ML estimates for materials that may not exist (not calculations)

compound & symmetry & method & remark & top optical phonon [cm⁻¹] \\
\hline
Fe$_2$Bi$_2$O$_7$ & Fd-3m, cubic & ML-r2SCAN+U & without LO-TO splitting & 577 \\
NbSn$_2$O$_4$ & Pbam, orthorhombic & ML-r2SCAN & without LO-TO splitting & 677 \\
ReAlZnO$_3$N & P-4m2, tetragonal & ML-r2SCANh & without LO-TO splitting & 861 \\
Mg3NiTi4O12 & R-3 & ML-r2SCAN & without LO-TO splitting & 722 \\